Machine-learning estimates, not calculations

When the MgCu2(111)/AlSb(111)B interface is calculated with ML-predicted r²SCAN+rVV10 (remark: this method failed a lab check: work of separation), the separation work is 1.9 J m-2.

When Pm-3m BaSnO3(100) on P63/mmc LaSeF(10-10) is calculated with ML-predicted r²SCAN+rVV10, the separation work is 0.9 J m-2.

We ran ML-predicted r²SCAN+rVV10 on P-3m1 PtSe2(0001) on P42/mnm SnO2(110) (remark: this method failed a lab check: work of separation) and found that its separation work is 0.4 J m-2.

When the TaN(10-10) (P-6m2)/NiSb(10-11) interface is calculated with ML-predicted r²SCAN+rVV10, the separation work is 1.7 J m-2.

We ran ML-predicted r²SCAN+rVV10 on Fd-3m NdPt2(100) on Pnma SrRuO3(010) and found that its separation work is 4.7 J m-2.

We ran ML-predicted r²SCAN+rVV10 on Imm2 Cu2SnTe3(010) on P4/mbm Nb3Si2(110) and found that its separation work is 2.4 J m-2.

When In(101) on LiTaO3(10−10) (lithium niobate structure) is calculated with ML-predicted r²SCAN+rVV10 (remark: this method failed a lab check: a work of adhesion's change between two substrates), the ideal work of separation (W_sep) is 0.4 J m-2.

We ran ML-predicted r²SCAN+rVV10 on the Rh2P(110)/AgInO2(01-12) interface (remark: this method failed a lab check: work of separation) and found that its separation work is 1.3 J m-2.

When Cmcm NiB(010) on P6/mmm TiB2(10-12) is calculated with ML-predicted r²SCAN+rVV10, the separation work is 3.8 J m-2.

We ran ML-predicted r²SCAN+rVV10 on the Ti(10-10)/Ba2Bi2O5(100) interface (remark: this method failed a lab check: work of separation) and found that its separation work is 3.5 J m-2.